Estimates, from a fitted model

# ML-estimated highest Γ-point phonon frequency [cm^-1]; ML-estimated heat conductivity [W/(m K)]; ML-estimated formation enthalpy [eV/atom]
Cd$_{0.7}$Ca$_{0.3}$S is 298 2.3 -1.23
GaO$_{2}$ is 867 14 -1.75
Bi$_{0.25}$P$_{1.75}$O$_{3}$ is 1285 2.3 -1.98
HgRb$_{2}$SSnTe$_{3}$ is 294 0.38 -0.69
K$_{2}$Mo$_{5}$O$_{16}$ is 1013 2.4 -2.03
W0.01N0.99 is 2475 1.7 0.18
InHfTe$_{3}$ is 198 0.77 -0.70
RbCrGe$_{2}$O$_{6}$ is 907 2.9 -2.11
Ag3NaCr2S8 is 481 0.74 -0.53
GdC$_{6}$ is 1594 28 -0.12
Cd$_{0.8}$Co$_{0.2}$Cr$_{2}$O$_{4}$ is 671 5.9 -2.12
Li2Zn(WO4)2 is 906 2.0 -2.26
Pr$_{0.2}$Nd$_{0.8}$MnO$_{3}$ is 626 2.5 -2.97
KN$_{2}$ is 2136 4.9 -0.14
Cs₀.₂₅KRb₀.₇₅Ga₂Pd is 260 9 -0.35
Sc$_{3}$SbP$_{2}$ is 334 17 -1.50
CuIn$_{2}$ (Pa-3) is 169 110 -0.07
Zn$_{3}$H$_{16}$C$_{4}$Se$_{4}$N$_{4}$ is 2963 1.5 -0.27
H$_{4}$SO$_{2}$N$_{2}$ is 3146 1.2 -0.46
Mn2As3Si3H3O14 is 1827 1.9 -2.04
Rb1.95K0.05PtC2 is 1879 2.3 -0.10
Pr$_{3}$Lu$_{10}$VO$_{22}$ is 740 2.4 -3.72
CrMgBi (P-62m) is 268 3.0 -0.14
Cs$_{2}$SiCl$_{6}$ is 485 0.61 -1.90